crystal	method	result
I-42d CuAlS2(110) on Pnma LaFeO3(100)	ML-r²SCAN+rVV10 with HSE06 band edges	valence band offset ΔE_v (positive if lower in LaFeO₃) 1.8 eV
Fm-3m LiF(100) on P-3m1 AgScSe2(10-10)	ML-r²SCAN+rVV10 with HSE06 band edges	valence band offset ΔE_v (positive if lower in AgScSe₂) -4.8 eV